Meanwhile, the ML-estimated lattice thermal conductivity of Al1 Fe2 Nb1 is 17.2 W/(m K).